Estimated by a model fitted to DFT

{"compound": "P63/mmc MoTe2(0001) on Fm-3m K2Se(111)", "method": "surrogate r²SCAN+rVV10", "work of separation [J/m²]": 0.24}
{"compound": "cubic YP(100)/tetragonal CdAs2(100) interface", "method": "surrogate r²SCAN+rVV10", "remark": "this method failed a lab check: work of separation", "work of separation [J/m²]": 0.82}
{"compound": "hexagonal Er(0001)/orthorhombic HfSi(110) interface", "method": "surrogate r²SCAN+rVV10", "work of separation [J/m²]": 2.76}
{"compound": "Li3PO4(110) (lithiophosphate structure)–Cu(111) interface", "method": "surrogate r²SCAN+rVV10", "remark": "this method failed a lab check: a work of adhesion's change between two substrates", "work of separation [J/m²]": 0.55}